Surrogate-model predictions

According to estimated HSE06, Li replacing an Al atom paired with Ti at an Al site in α-Al2O3 (remark: shallow levels aren't counted) has a -2/-3 ionization level above the VBM of 7.37 eV. According to estimated HSE06, Mo substituting for B paired with a Cl_i interstitial in cubic BN (remark: shallow levels aren't counted) has a +2/+1 charge-state transition energy above the VBM of 2.42 eV. At the ML-predicted HSE06 level, interstitial C next to interstitial Mn in silicon (remark: shallow levels aren't counted) shows a transition level for +1/0 relative to the VBM of 0.84 eV. According to ML-estimated HSE06, a Zn atom occupying a Si site beside a Se atom occupying a N site in β-Si3N4 (remark: shallow levels aren't counted) has a 0/-1 level relative to the VBM of 1.01 eV.